Within ML-DFT-r2SCAN, BaMn2LaPt [P4/mmm] is found to have a spin polarisation at Fermi level of -13 %.

Nd₂CoGe₂ [#123] was studied in ML-DFT-r2SCAN, where its elastic constant (C13) equals 51 GPa.

Y₂Ge [#24] was studied in ML-DFT-r2SCAN, where its lowest plasmon equals 14.2 eV.

Within ML-DFT-r2SCAN, Gd₃ScSi₂O₁₀ [#2] is found to have a vibrational free energy (1000 K) of -198 meV/atom.

Within ML-DFT-r2SCAN, MnPdBGa [#119] is found to have a log moment slope with log volume of 0.98.

SnV(NO4)2 [C2/m] (at 300 K) was studied in ML-r²SCAN+U, where its four phonon percent of heat carrying phonons scattering equals 24.2.

Within ML-DFT-r2SCAN, sodium hexafluorotitanate [#186] is found to have a largest harvesting figure of 0.17 GPa.

Sr₂PFeN₂ [#136] was studied in ML-DFT-r2SCAN, where its net magnetic moment equals 0.005 μB/atom.

NaAgMg₂Zn₂Al₂Te₈ [#81] was studied in ML-DFT-r2SCAN, where its Young's modulus equals 39.0 GPa.

HfRhRu [#63] was studied in ML-DFT-r2SCAN, where its Curie Weiss temperature equals 100 K.

TiRhCuZn [Cmm2] was studied in ML-DFT-r2SCAN, where its Poisson ratio equals 0.349.

Ti₂GaN (0001) deposited on GaSb (110) was studied in ML-r²SCAN+rVV10, where its interface dipole equals 0.67 eV.

Within ML-r²SCAN with HSE06 band edges, Nd on the Ba site (NdBa) in BaCa₄TeSe₁₀ [#2] (under the most favorable growth conditions for the defect) (remark: further charges may be stable) is found to have a formation energy with Fermi level at valence band top (charge -1) of 2.34 eV.

Within ML-r²SCAN+rVV10 shifted to the HSE06 gap, C₂₈H₃₂Sc₆ [#2] is found to have a direct absorption at 589 nm of 0.0 per μm.

La₆NiAl₂N [#225] was studied in ML-r²SCAN+rVV10, where its interband ε2 (2 eV) equals 17.2.

LiAgBi₄ [#12] was studied in ML-r²SCAN+rVV10, where its interband ε2 (1.25 eV) equals 38.9.